Values estimated by a neural network for materials that may not exist (not first-principles results):

formula	space group	case	theory	remark	result
Au₁₂CuPd₁₆Zn₃	P-1	-	ML-r2SCAN	-	ΔH_f -0.2 eV per atom
Sr12Th4In3O36	R-3	-	ML-r2SCAN+U	-	hole effective mass m_h* 9 m0
DyKS₂	R-3m	O dopant on a S site	an ML model of the study of a defect (r2SCAN, against HSE06's band edges)	further charges may be stable	defect formation energy at mid-gap under the most favorable growth conditions 0.9 eV
copper(II) gallate (CuGa₂O₄)	I-42d	neutral O monovacancy, O-rich	ML-r2SCAN	-	formation energy E_f 3.8 eV
AuPb₃ on an AlGaN₂(0001) substrate	-	-	ML-r2SCAN	-	interface energy per unit area 1.4 J/m2
Li₅Pd₂Th	P2/m	-	ML-r2SCAN	-	estimated energy band gap 0.0 eV
O₆Pb₂Ru	Pnnm	neutral O monovacancy, O-rich	ML-r2SCAN	-	formation energy E_f 1.5 eV
Hf₃N₆TaTi₂	P-6m2	-	ML-r2SCAN	-	K_0 283 GPa